The material of interest, LiNb$_{0.91}$Ta$_{0.09}$O$_{3}$ (#161), has an ML-estimated band gap of 4.0 electron volts.
The accepted ML-estimated band gap of KGa$_{2}$Al$_{7}$P$_{2}$O$_{19}$ is 6.12 electron-volts.
Reminder to self: ML-estimated band gap of MgTl$_{2}$SnSe$_{4}$ = 2.07 eV.
The room-temperature ML-estimated band gap of Ag2GaInS4 comes to 2.04 eV.